| Compound | Space group | System | Theory | Remark | Result |
|---|---|---|---|---|---|
| LaGe on Ga2AsP(110) | - | - | ML-r2SCAN with HSE06 band edges | this method failed a lab check | n-type barrier height 1.02 eV |
| TaIr3 on InP(001) | - | - | ML-DFT (r2SCAN) | - | specific interface energy γi 0.97 J m-2 |
| amorphous La38H51W6O5 at 1.809 g/cm³ | - | - | ML-r2SCAN+rVV10 | a learned potential made the glass | per-atom formation energy -0.94 eV atom⁻¹ |
| MgNi2Ga | Fm-3m | - | ML-DFT-PBEsol | - | predicted bandgap energy 0.00 eV |
| Sc3NbMo2As7 | P2/m | - | ML-DFT (r2SCAN) | - | predicted bandgap energy 0.00 eV |
| Cu2SnTe3(010)/tetragonal PbTiO3(100) interface | - | - | ML-r2SCAN+rVV10 with HSE06 band edges | this method failed a lab check | n-type barrier height 1.26 eV |
| film of AgMg(110) on Sr-terminated orthorhombic perovskite-structured SrHfO3(010) | - | - | ML-r2SCAN+rVV10 with HSE06 band edges | - | n-type barrier height 2.19 eV |
| InGaAs2(100) [zincblende (110)]/SiO2(100) [I-42d] heterointerface, lattice match 2 | - | - | ML-r2SCAN+rVV10 with HSE06 band edges | - | VBO (InGaAs2 − SiO2) 4.08 eV |
| crystalline TaVC2 on amorphous HfSiO4 | - | - | ML-DFT (r2SCAN) | a learned potential made the glass | work of adhesion Wad for rigid separation 1.04 J m-2 |
| glassy SiO2-SrO (molar ratio 79:21) | - | - | ML-hybrid DFT (HSE06) | a learned potential made the glass | predicted bandgap energy with band tails included 5.42 eV |
| Ba2FeSbO6 | P21/c | (1 1 0) face | ML-r2SCAN+U | - | valence band maximum below the vacuum level 4.49 eV |
| Ta2InB2 | P-6m2 | - | ML-DFT (r2SCAN) | - | r2SCAN plasma frequency 4.50 eV |
| LiNi6Rh3O11 | I4/mmm | - | ML-DFT (r2SCAN) | - | bulk modulus B0 194 GPa |
| InPO4(010)/AlGaAs2(100) [zincblende (110)] heterointerface | - | - | ML-r2SCAN+rVV10 with HSE06 band edges | - | VBO (InPO4 − AlGaAs2) -2.91 eV |
| InSi6 | P-3m1 | - | ML-DFT (r2SCAN) | - | plasma energy 3.40 eV |
| LaNbGa | P4/nmm | - | ML-DFT (r2SCAN) | without LO-TO splitting | highest-frequency Γ mode without LO–TO splitting 208 cm^-1 |
| CaCo(SO3)2 | Pca21 | - | ML-r2SCAN+U | without LO-TO splitting | highest-frequency Γ mode without LO–TO splitting 1102 cm^-1 |
| Au3Ni on amorphous HfO2 with 2 O/nm² between them | - | - | ML-DFT (r2SCAN) | a learned potential made the glass; this method failed a lab check | effective gate work function φm,eff 5.42 eV |
| Hf2PSe2 | R-3m | - | ML-DFT (r2SCAN) | - | bulk modulus B0 37.5 GPa |
| Ca4As2O(001) grown on Sr4As2O(001) | - | - | ML-r2SCAN+rVV10 | this method failed a lab check | work of separation per unit area 0.91 J m-2 |
| RbMnCl2F | P4/mmm | - | ML-hybrid DFT (HSE06) | - | predicted bandgap energy 5.44 eV |
| Y2Ir | I4/mmm | (1 0 3) face | ML-DFT (r2SCAN) | - | WF 3.20 eV |
| film of Tl(0001) on Zr-terminated 211 MAX-structured Zr2SnC(0001) | - | - | ML-r2SCAN+rVV10 | this method failed a lab check | interface separation energy 2.38 J m-2 |
| MgGa2Se2O2 | R-3m | point defect N(Se) | ML-r2SCAN+rVV10 with HSE06 band edges | further charges may be stable | transition level ε(+1/0) measured from the VBM 0.30 eV |
| CsPu2O7 | Cmmm | - | ML-r2SCAN+rVV10 | - | formation enthalpy -2.51 eV atom⁻¹ |
| Si2BAs | I-42d | V(As) migration, path: the easiest | ML-r2SCAN on a learned potential's paths | - | migration barrier 2.97 eV |
| PbZrO3/KTaO3 on Ba0.5Pb0.5TiO3(001) | - | - | an ML model of a dielectric-dependent hybrid+SOC | this method failed a lab check | VBO (PbZrO3 − KTaO3) 1.02 eV |
| film of Pb(111) on rock salt-structured NbN(001) | - | - | ML-r2SCAN+rVV10 | this method failed a lab check | interface separation energy 1.05 J m-2 |
| amorphous Sn0.7Zn0.3O1.24N0.31 on 4H-SiC | - | - | ML-r2SCAN with hybrid band edges | a learned potential made the glass; this method failed a lab check | CBO (Sn0.7Zn0.3O1.24N0.31 − 4H-SiC) -1.82 eV |
| Cu2ZnSiTe2S2 | Fmm2 | (0 1 0) face | ML-DFT (r2SCAN) | - | surface energy 0.37 J m-2 |
| Y2Ru2Al | C2/c | - | ML-DFT (r2SCAN) | - | modulus of rigidity 35.9 GPa |
| Ti2S3 | C2/m | (001) surface | ML-RPBE | - | adsorption energy of atomic hydrogen at the GGA-RPBE level 0.17 eV |